Zn0.3125Mg0.6875Te/In0.5Al0.375Ga0.125As0.75Sb0.25 on GaSb(001)
functional: ML-HSE06 with spin–orbit coupling
remark: this method failed a lab check
conduction band offset ΔEc (positive if lower in the first layer): -1.15 eV

interface of Ga₀.₄₃₇₅In₀.₅₆₂₅As with In₀.₅₆₂₅Al₀.₄₃₇₅As₀.₇₅Sb₀.₂₅, (001) orientation, at the in-plane lattice constant of InAs₀.₄₃₇₅P₀.₅₆₂₅
functional: ML-HSE06 with spin–orbit coupling
remark: this method failed a lab check
conduction band offset ΔEc (positive if lower in the first layer): 0.53 eV

interface of Ga₀.₅₆₂₅In₀.₄₃₇₅As with GaSb₀.₅As₀.₅, (001) orientation, at the in-plane lattice constant of GaAs
functional: ML-HSE06 with spin–orbit coupling
remark: this method failed a lab check
conduction band offset ΔEc (positive if lower in the first layer): 0.53 eV

In0.625Al0.375As/AlAs0.8125P0.1875 on In0.25Ga0.75As(001)
functional: ML-HSE06 with spin–orbit coupling
remark: this method failed a lab check
conduction band offset ΔEc (positive if lower in the first layer): 0.12 eV

interface of Ga₀.₀₆₂₅Al₀.₉₃₇₅P with In₀.₇₅Ga₀.₂₅As₀.₂₅P₀.₇₅, (110) orientation, at the in-plane lattice constant of AlSb
functional: ML-HSE06 with spin–orbit coupling
remark: this method failed a lab check
conduction band offset ΔEc (positive if lower in the first layer): -0.22 eV

interface of Ge₀.₄₃₇₅Si₀.₅₆₂₅ with Ge₀.₀₃₁₂₅Si₀.₉₆₈₇₅, (001) orientation, at the in-plane lattice constant of Si
functional: ML-HSE06 with spin–orbit coupling
remark: this method failed a lab check
conduction band offset ΔEc (positive if lower in the first layer): -0.14 eV

Si/Al0.0625Ga0.9375As0.75Sb0.25 on Si0.25Ge0.75(001)
functional: ML-HSE06 with spin–orbit coupling
remark: this method failed a lab check
conduction band offset ΔEc (positive if lower in the first layer): 0.70 eV

Al0.4375Ga0.5625As0.75P0.25/Hg0.1875Cd0.8125S on GaAs(001)
functional: ML-HSE06 with spin–orbit coupling
remark: this method failed a lab check
conduction band offset ΔEc (positive if lower in the first layer): -1.14 eV

interface of In₀.₃₇₅Ga₀.₆₂₅As₀.₆₈₇₅Sb₀.₃₁₂₅ with InAs₀.₃₁₂₅P₀.₄₃₇₅Sb₀.₂₅, (001) orientation, at the in-plane lattice constant of GaSb
functional: ML-HSE06 with spin–orbit coupling
remark: this method failed a lab check
conduction band offset ΔEc (positive if lower in the first layer): 0.05 eV

interface of Ga₀.₁₈₇₅Al₀.₈₁₂₅As with Cd₀.₆₂₅Zn₀.₃₇₅S, (001) orientation, at the in-plane lattice constant of InP
functional: ML-HSE06 with spin–orbit coupling
remark: this method failed a lab check
conduction band offset ΔEc (positive if lower in the first layer): -0.57 eV

interface of Ga₀.₉₃₇₅In₀.₀₆₂₅As with Al₀.₇₅In₀.₂₅As, (001) orientation, at the in-plane lattice constant of In₀.₂₅Ga₀.₇₅As
functional: ML-HSE06 with spin–orbit coupling
remark: this method failed a lab check
conduction band offset ΔEc (positive if lower in the first layer): 0.52 eV

interface of Ge₀.₉₀₆₂₅Si₀.₀₉₃₇₅ with Ge₀.₆₈₇₅Si₀.₃₁₂₅, (001) orientation, at the in-plane lattice constant of GaAs
functional: ML-HSE06 with spin–orbit coupling
remark: this method failed a lab check
conduction band offset ΔEc (positive if lower in the first layer): -0.10 eV

interface of In₀.₃₇₅Ga₀.₆₂₅As₀.₈₇₅Sb₀.₁₂₅ with In₀.₃₇₅Al₀.₅Ga₀.₁₂₅As, (110) orientation, at the in-plane lattice constant of InP
functional: ML-HSE06 with spin–orbit coupling
remark: this method failed a lab check
conduction band offset ΔEc (positive if lower in the first layer): 0.43 eV

interface of AlAs with In₀.₁₂₅Al₀.₇₅Ga₀.₁₂₅As₀.₆₂₅P₀.₃₇₅, (001) orientation, at the in-plane lattice constant of GaAs
functional: ML-HSE06 with spin–orbit coupling
remark: this method failed a lab check
conduction band offset ΔEc (positive if lower in the first layer): 0.01 eV

interface of Al₀.₂₅In₀.₇₅As with Al₀.₂₅In₀.₇₅P, (001) orientation, at the in-plane lattice constant of GaAs
functional: ML-HSE06 with spin–orbit coupling
remark: this method failed a lab check
conduction band offset ΔEc (positive if lower in the first layer): 0.45 eV

interface of In₀.₈₇₅Ga₀.₁₂₅As₀.₂₅P₀.₇₅ with Al₀.₈₁₂₅Ga₀.₁₈₇₅As₀.₄₃₇₅Sb₀.₅₆₂₅, (001) orientation, at the in-plane lattice constant of GaAs
functional: ML-HSE06 with spin–orbit coupling
remark: this method failed a lab check
conduction band offset ΔEc (positive if lower in the first layer): 0.37 eV

interface of Al₀.₆₈₇₅In₀.₃₁₂₅As with MgSe, (110) orientation, at the in-plane lattice constant of InP
functional: ML-HSE06 with spin–orbit coupling
remark: this method failed a lab check
conduction band offset ΔEc (positive if lower in the first layer): 0.17 eV

interface of In₀.₆₈₇₅Al₀.₂₅Ga₀.₀₆₂₅As with Mg₀.₂₅Cd₀.₇₅S, (001) orientation, at the in-plane lattice constant of InP
functional: ML-HSE06 with spin–orbit coupling
remark: this method failed a lab check
conduction band offset ΔEc (positive if lower in the first layer): 0.11 eV

interface of GaSb₀.₈₁₂₅As₀.₁₈₇₅ with GaP, (001) orientation, at the in-plane lattice constant of In₀.₆₂₅Ga₀.₃₇₅P
functional: ML-HSE06 with spin–orbit coupling
remark: this method failed a lab check
conduction band offset ΔEc (positive if lower in the first layer): -0.21 eV

In0.75Ga0.25P/Ge on Ge(110)
functional: ML-HSE06 with spin–orbit coupling
remark: this method failed a lab check
conduction band offset ΔEc (positive if lower in the first layer): -0.06 eV

Zn0.625Cd0.375Se/Al0.625Ga0.375As0.8125P0.1875 on GaAs(001)
functional: ML-HSE06 with spin–orbit coupling
remark: this method failed a lab check
conduction band offset ΔEc (positive if lower in the first layer): 0.56 eV

interface of ZnO with Ga₀.₅₆₂₅Al₀.₄₃₇₅N, (0001) orientation, at the in-plane lattice constant of AlN
functional: ML-HSE06 with spin–orbit coupling
remark: this method failed a lab check
conduction band offset ΔEc (positive if lower in the first layer): 0.97 eV

In0.5Ga0.5Sb/In0.5625Al0.4375Sb on GaSb(001)
functional: ML-HSE06 with spin–orbit coupling
remark: this method failed a lab check
conduction band offset ΔEc (positive if lower in the first layer): 0.44 eV

interface of Ga₀.₉₃₇₅In₀.₀₆₂₅Sb with In₀.₃₇₅Al₀.₆₂₅As₀.₆₂₅Sb₀.₃₇₅, (110) orientation, at the in-plane lattice constant of Zn₀.₄₃₇₅Cd₀.₅₆₂₅Te
functional: ML-HSE06 with spin–orbit coupling
remark: this method failed a lab check
conduction band offset ΔEc (positive if lower in the first layer): -0.04 eV